These calculated values have been blurred a little, so none is exact

| Crystal | Space group | System | Theory | Remark | Result |
|---|---|---|---|---|---|
| quartz-type GeO2 | - | B(i) with charge +1 | approximate r2SCAN | - | migration barrier (in all three dimensions) 2.8 eV |
| c-BN | - | C_N substitutional defect next to Si substituting for B | approximate HSE06 | - | energy lowering upon pairing, C_N(0) + Si_B(+1) → C_N–Si_B(+1) 0.32 eV |
| ZrSiO4 | I41/amd | Ni migration by the interstitial mechanism, zircon-type, charge 0 | approximate HSE06 | - | hopping barrier for long-range diffusion (along [0 0 1]) 0.51 eV |
| zinc-blende GaSb | - | single Sb vacancy next to Te substituting for Sb | approximate HSE06 | the host may rearrange around Te_Sb–v_Sb(+2); Te_Sb–v_Sb(0) can rearrange into a lower defect; the host may rearrange around Te_Sb–v_Sb(0); Te_Sb–v_Sb can rearrange into a lower defect | thermodynamic +2/0 level above the valence band -0.16 eV |